Learned estimates of DFT results for real and hypothetical materials (not calculations).

Task: estimate the ML-r2SCAN result for a film of Fe on InAs (001).
Answer: γ$_{int}$ 3.0 J/m^2

Task: estimate the ML-r2SCAN result for HfZrSc$_{28}$MnFeO$_{48}$ (P1) (remark: without LO-TO splitting).
Answer: maximum zone-center phonon frequency (no LO-TO splitting) 682 1/cm